Estimates from a network trained on simulations (not calculations).

Calculations on InBiAs2S8 (C2/m) with ML-HSE06 yield a predicted band gap of 2.0 eV.
With ML-GW (G₀W₀@r2SCAN), we obtain for Eu2SiO5 (C2/c) a predicted band gap of 3.3 eV.
With ML-HSE06, we obtain for Pb2CrBa6Br2Cl (P-1) a predicted band gap of 0.1 eV.
With ML-HSE06, we obtain for Tb2AcNaAs4 (Cmcm) (remark: 4f levels left out) a predicted band gap of 0.0 eV.